Neural-network predictions for possibly hypothetical materials (not calculations).

With ML-r2SCAN, we obtain for cubic Ge2Ru3Y5 (I213, cubic) a Fermi-surface rms average of vF of 1.87 ×10⁵ m/s.
Calculations on SrSc3Zr2N6 (C2/m) with ML-r2SCAN yield a Fermi-surface rms average of vF of 6.87 ×10⁵ m/s.
With ML-r2SCAN, we obtain for Zr6Cu2B9Rh3Au15 (Pm) a Fermi-surface rms average of vF of 4.34 ×10⁵ m/s.
Calculations on cubic AlLi2Mn (F-43m, cubic) with ML-r2SCAN yield a Fermi-surface rms average of vF of 7.30 ×10⁵ m/s.
With ML-r2SCAN, we obtain for triclinic CuIr2Y (P-1, triclinic) a Fermi-surface rms average of vF of 3.24 ×10⁵ m/s.
With ML-r2SCAN, we obtain for tetragonal Al2HfMg (P4/mmm, tetragonal) a Fermi-surface rms average of vF of 8.3 ×10⁵ m/s.
With ML-r2SCAN, we obtain for orthorhombic BaCu6Si6 (Immm, orthorhombic) a Fermi-surface rms average of vF of 6.63 ×10⁵ m/s.
With ML-r2SCAN, we obtain for tetragonal AuHf2Ti (P4/mmm, tetragonal) a Fermi-surface rms average of vF of 3.13 ×10⁵ m/s.
Calculations on orthorhombic CoMn5Ta6 (Immm, orthorhombic) with ML-r2SCAN yield a Fermi-surface rms average of vF of 4.83 ×10⁵ m/s.
Calculations on orthorhombic As7CuLi3Tc9 (Cmcm, orthorhombic) with ML-r2SCAN yield a Fermi-surface rms average of vF of 2.20 ×10⁵ m/s.
Calculations on monoclinic C3Ga3Ni2V4 (C2/c, monoclinic) with ML-r2SCAN yield a Fermi-surface rms average of vF of 2.32 ×10⁵ m/s.
With ML-r2SCAN, we obtain for cubic AlCoPdZn (F-43m, cubic) a Fermi-surface rms average of vF of 7.26 ×10⁵ m/s.